γ′-Cu3Al (100) grown on cubic Cu3NbS4 (110) was studied in ML-r2SCAN+rVV10 (remark: this method failed a lab check), where its work of separation equals 1.13 J/m^2.
Within ML-DD-RSH-CAM, Cl on O's site in CaAu2O4 (I41/a) (remark: further charges may be stable) is found to have an E(0/−1) - E_VBM of 3.52 eV.
Within ML-r2SCAN, V12Rh3Ga (Pmmm) is found to have a rigidity modulus of 98 GPa.
Within ML-r2SCAN with HSE06 band edges, the NbCrN/4H-SiC (000-1) metal-semiconductor junction (remark: this method failed a lab check) is found to have an n-type SBH of 1.49 eV.
Within ML-r2SCAN+rVV10, W (110) on top of zinc blende-type SiC (110) (remark: this method failed a lab check) is found to have a work of separation of 4.24 J/m^2.
Within ML-r2SCAN+rVV10, the (11-20) surface of MgBeO2 (P3m1) is found to have an ionization energy of 5.69 eV.
Within ML-HSE06+SOC, the InxAl1−xAs (x = 0.6875)/In0.25Al0.75P0.5Sb0.5 heterojunction on ZnTe(001) (remark: this method failed a lab check) is found to have a conduction band offset E_c(second layer) − E_c(first layer) of 0.60 eV.
a-HfO2 with a Re3Mn overlayer, interfacial oxygen 7 nm⁻² was studied in ML-r2SCAN (remark: a learned potential made the glass; this method failed a lab check), where its gate electrode EWF equals 4.73 eV.
amorphous P68Y32 oxynitride with 28% N was studied in ML-r2SCAN (remark: a learned potential made the glass), where its zero-frequency dielectric constant equals 9.2.
MnCr2O4 (manganese(II) chromite) (No. 46) (T = 300 K) was studied in ML-r2SCAN+U, where its isotope-pure lattice thermal conductivity (LTC) equals 22.4 W m⁻¹ K⁻¹.
Sb2O2(PbO3) (P2/m) was studied in ML-HSEsol, where its predicted bandgap equals 2.82 eV.
Within ML-r2SCAN, Pd2Fe3 (No. 139) is found to have a direction-averaged coefficient of linear thermal expansion (CLTE) at room temperature of 13.1 ppm/°C.